Estimates for ideal, clean interfaces

* Pm-3m CoGa(110) on P-6m2 WC(11-20): ML-estimated r²SCAN+rVV10 work of separation (WoS) 3.89 J/m^2
* rhombohedral PtTe (0001) grown on rhombohedral CuRhO2 (10-14): ML-estimated r²SCAN+rVV10 (remark: this method failed a lab check: work of separation) work of separation (WoS) 0.81 J/m^2
* R-3 SbI3(10-11) on Ibam Ba2ZnBi2(010): ML-estimated r²SCAN+rVV10 work of separation (WoS) 0.52 J/m^2
* cubic NdSe (100) grown on chalcopyrite MgGeAs2 (110): ML-estimated r²SCAN+rVV10 (remark: this method failed a lab check: work of separation) work of separation (WoS) 1.11 J/m^2
* tetragonal Sn (101) grown on cubic CoGa (110): ML-estimated r²SCAN+rVV10 work of separation (WoS) 1.96 J/m^2
* Rh (001) coating on berlinite-structured GaPO4 (01−12): ML-estimated r²SCAN+rVV10 (remark: this method failed a lab check: a work of adhesion's change between two substrates) interfacial cleavage energy 1.15 J/m^2
* Cmcm CaSO4(100) on P-3m1 SrMg2N2(0001): ML-estimated r²SCAN+rVV10 work of separation (WoS) 0.68 J/m^2
* P-Ti3AlC (110) grown on cubic PbSe (100): ML-estimated r²SCAN+rVV10 (remark: this method failed a lab check: work of separation) work of separation (WoS) 2.85 J/m^2
* Au (111) coating on scheelite-structured CaMoO4 (001): ML-estimated r²SCAN+rVV10 (remark: this method failed a lab check: a work of adhesion's change between two substrates) interfacial cleavage energy 0.44 J/m^2
* D03 LaMg3 (100) grown on rhombohedral Bi (0001): ML-estimated r²SCAN+rVV10 work of separation (WoS) 1.35 J/m^2
* Pa-3 CuS2(110) on Pm-3n V3Si(110): ML-estimated r²SCAN+rVV10 work of separation (WoS) 5.06 J/m^2
* Td-TaIrTe4 (001) grown on NaCl-type PaN (100): ML-estimated r²SCAN+rVV10 work of separation (WoS) 1.28 J/m^2
* orthorhombic Cu3Sn (001) grown on cubic SrPd2 (100): ML-estimated r²SCAN+rVV10 work of separation (WoS) 2.4 J/m^2
* C49 HfGe2 (010) grown on orthorhombic RuP2 (010): ML-estimated r²SCAN+rVV10 (remark: this method failed a lab check: work of separation) work of separation (WoS) 2.53 J/m^2
* P-6m2 TaN(10-11) on Fm-3m Ag(100): ML-estimated r²SCAN+rVV10 work of separation (WoS) 2.88 J/m^2
* Fm-3m NiO(100) on Pnnm RuAs2(101): ML-estimated r²SCAN+rVV10 work of separation (WoS) 1.09 J/m^2
* rhombohedral La2GeI2 (0001) grown on monoclinic As2S3 (010): ML-estimated r²SCAN+rVV10 work of separation (WoS) 0.19 J/m^2
* cubic LaPd3 (110) grown on cubic Laves phase PrMg2 (110): ML-estimated r²SCAN+rVV10 work of separation (WoS) 3.1 J/m^2
* Fm-3m Au(110) on Fd-3m LaRu2(110): ML-estimated r²SCAN+rVV10 work of separation (WoS) 3.09 J/m^2
* I4/m Nb5Se4(110) on Fm-3m NbC(100): ML-estimated r²SCAN+rVV10 work of separation (WoS) 1.14 J/m^2
* Pnma ZrGe(110) on R-3m Y2C(10-14): ML-estimated r²SCAN+rVV10 work of separation (WoS) 1.97 J/m^2
* hexagonal Zr5Ge3 (10-10) grown on orthorhombic inverse perovskite Sr3SiO (100): ML-estimated r²SCAN+rVV10 (remark: this method failed a lab check: work of separation) work of separation (WoS) 1.29 J/m^2
* trigonal ZrTe2 (0001) grown on delafossite PtCoO2 (01-12): ML-estimated r²SCAN+rVV10 work of separation (WoS) 0.63 J/m^2
* face-centered cubic Au (110) grown on orthorhombic Ca2SnO4 (010): ML-estimated r²SCAN+rVV10 (remark: this method failed a lab check: work of separation) work of separation (WoS) 1.29 J/m^2
* CrSi2-type NbGe2 (10-10) grown on cubic TiN (100): ML-estimated r²SCAN+rVV10 work of separation (WoS) 1.73 J/m^2
* Sr(111) on Si-ended Mo5Si3(110) (W5Si3 structure): ML-estimated r²SCAN+rVV10 (remark: this method has passed no lab check, and failed one on pairs that react) interfacial cleavage energy 1.81 J/m^2
* trigonal CaMg2N2 (10-11) grown on triclinic CaGe2O5 (010): ML-estimated r²SCAN+rVV10 work of separation (WoS) 0.75 J/m^2
* hexagonal PdTe (0001) grown on cubic Fe (100): ML-estimated r²SCAN+rVV10 work of separation (WoS) 2.71 J/m^2
* cubic Ir (110) grown on trigonal Se (10-10): ML-estimated r²SCAN+rVV10 (remark: this method failed a lab check: work of separation) work of separation (WoS) 2.86 J/m^2
* 4H SiC (0001)B grown on rhombohedral NaRhO2 (0001): ML-estimated r²SCAN+rVV10 work of separation (WoS) 1.85 J/m^2
* P6/mmm YCu5(10-10) on Cmcm CsCuO(110): ML-estimated r²SCAN+rVV10 (remark: this method failed a lab check: work of separation) work of separation (WoS) 0.64 J/m^2
* cubic MgPd (111) grown on cubic Laves phase YRh2 (100): ML-estimated r²SCAN+rVV10 work of separation (WoS) 2.94 J/m^2